Calculated results with some random noise added

formula	space group	case	functional	remark	result
monoclinic HfO2	-	S at a site normally held by O and substitutional F on the O site on neighbouring sites	approximate HSE06	a level of F_O–S_O may be missing	binding energy of the pair in charge state +1 0.67 eV
bixbyite Y2O3	-	1NN complex of Si at a site normally held by Y with a single O vacancy	approximate HSE06	-	binding energy (positive if they attract) (Si_Y(-1) + v_O(0) → Si_Y–v_O(-1)) 1.1 eV
diamond cubic Si	Fd-3m	In in place of one Si atom beside substitutional Al on the Si sublattice	approximate HSE06	-	binding energy (positive if they attract) (Fermi level at the valence band's top) 0.75 eV
4H-SiC	-	C vacancy immediately neighbouring one S atom in place of a host C atom	approximate HSE06	-	pair binding energy for a Fermi level at the conduction band's bottom 2.34 eV
alpha-Al2O3	-	single Ga atom replacing Al paired with a single N atom replacing O at nearest-neighbour distance	approximate HSE06	-	(+1/0) level measured from the valence band maximum 1.28 eV
wurtzite AlN	-	Al-site Mg with an adjacent Al vacancy with charge -4	approximate r2SCAN	The guest and the vacancy have formal charges of one sign, so they may repel, and be kept together only by the definition	kinetic barrier to long-range diffusion (within the (0 0 1) plane) 2.77 eV
wurtzite GaN	-	Li_Ga substitution next to O at a N site	approximate HSE06	-	complex binding energy, Li_Ga(-1) + O_N(+1) → Li_Ga–O_N(0) 1.45 eV
tetragonal SrTiO3	I4/mcm	F-on-O substitution adjacent to Al at a site normally held by Ti	approximate HSE06	sensitive to the host's soft mode; the perfect host can distort, which the reference lacks	thermodynamic charge transition level (+1/0) from the valence band 0.14 eV
sinoite (Si2N2O)	-	C on N's site next to N on O's site	approximate HSE06	-	fixed-charge binding energy for C_N(-1) + N_O(-1) → C_N–N_O(-2) -0.9 eV
bixbyite In2O3	-	nearest-neighbour pair of the F interstitial and F on the O sublattice	approximate HSE06	F_i can rearrange into a lower defect	binding energy of the neutral pair 2.33 eV
monoclinic ZrO2	P21/c	Ca on the Zr site next to N replacing an O atom	approximate HSE06	the host may rearrange around Ca_Zr–N_O(0); Ca_Zr–N_O(-1) has rearranged away from the named sites; the host may rearrange around Ca_Zr–N_O(-1)	ε(0/-1) above the valence band maximum 2.63 eV
α-quartz SiO2	P3221	nearest-neighbour configuration of Hf occupying one Si site and Zr on the Si sublattice	approximate HSE06	-	pair binding energy at total charge 0 -0.25 eV
Hf0.5Zr0.5O2 in hafnia's polar orthorhombic form, with Hf and Zr in alternate (001) planes	-	Sc_Hf-W_Hf pair	approximate HSE06	-	binding energy of the -1 complex -0.18 eV
GeO2	-	F on O moving with a neighbouring V_O [+3], α-quartz	approximate r2SCAN	The guest and the vacancy have formal charges of one sign, so they may repel, and be kept together only by the definition; In r2SCAN a form with the empty site further from the guest, or the host further rearranged, lies up to 0.2 eV below the lowest compact form	migration barrier (along [0 0 1]) 2.14 eV
molybdenite (MoS2)	P63/mmc	nearest-neighbour configuration of Cl on the S sublattice and P at a site normally held by S	approximate HSE06	-	binding energy for Cl_S(0) + P_S(-1) → Cl_S–P_S(-1) -0.3 eV
β-Ga2O3	C2/m	Cl atom occupying an O site next to Zr in place of one Ga atom	approximate HSE06	-	pair binding energy for a Fermi level at mid-gap -0.76 eV
rock-salt MgO	-	Sc at a Mg site beside Li replacing a Mg atom	approximate HSE06	-	fixed-charge binding energy (q = +1) 0.02 eV
bulk hexagonal BN	-	B_N-H_i pair	approximate HSE06	-	E(+1/0) − E_VBM 0.99 eV
zinc-blende ZnSe	-	Zn vacancy	approximate HSE06	-	-1/-2 charge-state transition energy above the VBM 0.11 eV
β-Si3N4	-	interstitial As atoms, q = +1	approximate r2SCAN	-	activation energy for migration (along [0 0 1]) 0.21 eV
WS2	P63/mmc	0 state of diffusing C interstitials, bulk 2H	approximate r2SCAN	-	migration energy (within the (0 0 1) plane) 2.93 eV
ZnTe	-	diffusing S interstitials carrying total charge -2, zinc-blende	approximate HSE06	-	energy barrier for diffusion (excluding formation) (in all three dimensions) 0.96 eV
rhombohedral LaAlO3	R-3c	extra, interstitial hydrogen atom beside magnesium replacing an aluminum atom	approximate HSE06	-	neutral-state association energy 5.89 eV
zinc-blende GaP	F-43m	substitutional silicon on the phosphorus sublattice	approximate HSE06	-	0/-1 level relative to the VBM 0.31 eV